Machine-learning estimates, not calculations

ML-predicted HSE06 run on bixbyite In2O3 (Ia-3), complex of N on the O site and Ni at an In site (remark: shallow levels aren't counted) finished: charge transition level (+3/+2) below the conduction band minimum = 1.43 eV
surrogate HSE06 run on wurtzite AlN (P63mc), extra, interstitial nitrogen atom beside a K_Al substitution (remark: shallow levels aren't counted) finished: +1/0 transition level relative to the CBM (downward) = 4.05 eV
surrogate HSE06 run on beta-Si3N4, C_N substitutional defect next to Sr occupying one Si site (remark: shallow levels aren't counted) finished: 0/-1 level below the conduction band minimum = 4.02 eV
ML-estimated HSE06 run on diamond cubic Si (Fd-3m), interstitial Cr next to interstitial Cr (remark: shallow levels aren't counted) finished: energy of the +1/0 transition below the conduction band bottom = 0.15 eV
ML-HSE06 run on hexagonal La2O3 (P-3m1), complex of a single F interstitial and a single Co interstitial at nearest-neighbour separation (remark: shallow levels aren't counted) finished: transition level below conduction band (-1/-2) = 0.5 eV
surrogate HSE06 run on zinc-blende ZnS, first-neighbour pair formed by the As-on-S substitution and one In atom in place of a host Zn atom (remark: shallow levels aren't counted) finished: depth of the +1/0 level below the CBM = 2.99 eV
surrogate HSE06 run on 4H-SiC, Au on Si's site next to P on Si's site (remark: shallow levels aren't counted) finished: distance of the -1/-2 level below the conduction band = 0.64 eV
ML-HSE06 run on alpha-Al2O3, P at an O site next to interstitial H (remark: shallow levels aren't counted) finished: transition level below conduction band (+1/0) = 5.92 eV